Machine-learning estimates for real and hypothetical materials (not first-principles results).

rhombohedral PtMgLa2O6 (R-3, rhombohedral) | ML-r²SCAN | formation energy with spin-orbit coupling -2.8 eV/atom
tetragonal OPd6Sn (P4/mmm, tetragonal) | ML-r²SCAN | sunlight absorbed by an opaque piece 39 %
triclinic IrFeO5 (P-1, triclinic) | ML-r2SCAN+U | mean phonon frequency 373 cm-1
FeAs2Pd2Pt (P-62m) | ML-r²SCAN | sunlight absorbed by an opaque piece 43 %
Rb6Si3Te10 (Imma) | ML-r2SCAN+rVV10 | estimated least direct gap slope with log volume 0.7 eV
Sr(111) on Li-ended LiAlO2(101) (γ-LiAlO2 structure) | ML-r2SCAN+rVV10 (remark: this method failed a lab check) | contact angle 47 degrees
BaMgSe2 (Pmc21), N on Se's site, in the growth that favours it most | ML-r2SCAN+rVV10 with HSE06 band edges (remark: further charges may be stable) | formation energy with Fermi level at valence band top (charge +2) 1.6 eV
tetragonal NiAgTi6 (I4/mmm, tetragonal) | ML-r²SCAN | mean field temperature 215 K
orthorhombic FeAs3O6 (Cmc21, orthorhombic) | ML-r2SCAN+U shifted to the HSE06 gap | birefringence at long wavelengths 0.11
Mg4TeSe3 (P-43m) | ML-r2SCAN+rVV10 and r2SCAN | largest longitudinal d 6 pC/N
arsenic(0001) on titanium trialuminide (112) | ML-r2SCAN+rVV10 | contact potential 0.2 eV
orthorhombic MgSrBaSb2 (Cmc21, orthorhombic) | ML-r2SCAN+rVV10 shifted to the HSE06 gap | refractive index at long wavelengths 3.0
hexagonal Cu2P3Ru2N3 (P6mm, hexagonal) | ML-vdW-DF-cx | volume 12 Å³ per atom
monoclinic Cu2InPd2 (C2/m, monoclinic) | ML-r²SCAN | interband ε2 (3 eV) 8
tetragonal Pb3Ga4CuSr2 (I4/mmm, tetragonal) | ML-r²SCAN | reflectance (633 nm) 63 %
hexagonal LaHfSi2Pd2 (P-6m2, hexagonal) | ML-r²SCAN | cohesive energy with spin-orbit coupling 5.5 eV/atom
ZrRhZn (P63/mmc) | ML-r²SCAN | volume 16 Å³ per atom
rhombohedral V2MgF12 (R-3, rhombohedral) | ML-r2SCAN+U | hole mass (in the ab plane) 15 m_e
cubic BiCrMn6 (Pm-3, cubic) | ML-r²SCAN | reflectance (450 nm) 47 %
monoclinic PbSrLi2O4 (Cm, monoclinic) | ML-HSE | electronic polarisability 12 Å³ per formula unit
tetragonal Pd7As2Ga (I4/mmm, tetragonal) | ML-HSE | estimated band gap with spin-orbit coupling 0.0 eV
La3Pt4Ge2Si2 (Immm) | ML-r²SCAN | hydrostatic bulk modulus 120 GPa
VMnRhCu (Pmmm) | ML-r²SCAN | estimated band gap with spin-orbit coupling 0.0 eV
orthorhombic Pd3NbIn2Ge3 (Amm2, orthorhombic) | ML-r²SCAN | width of hyperbolic range 0.00 eV
rhombohedral AgSbS3 (R-3, rhombohedral) | ML-r2SCAN+rVV10 shifted to the HSE06 gap | birefringence at long wavelengths 0.18
hexagonal Ni3CoSc2 (P63/mmc, hexagonal) | ML-r²SCAN | elastic constant (C33) 251 GPa
orthorhombic Au2PtMg6 (Immm, orthorhombic) | ML-r²SCAN | volume 20 Å³ per atom
monoclinic Au6YSi2 (C2/m, monoclinic) | ML-r²SCAN | reflectance (550 nm) 57 %
trigonal BiSc3Sb2 (P-3m1, trigonal), neutral Sb vacancy defect | ML-r2SCAN+rVV10 | change of the net moment by a vacancy 0.00 μB
hexagonal AlSbO3 (P6322, hexagonal) | ML-r2SCAN+SOC | valence spin splitting 0.5 meV
La3Sc3Ga2As3Se13O6 (P-1) | ML-r2SCAN+rVV10 | elastic constant (C66) 22 GPa
tetragonal Ag2RaO4 (I41/a, tetragonal) | ML-r²SCAN | elastic constant (C12) 65 GPa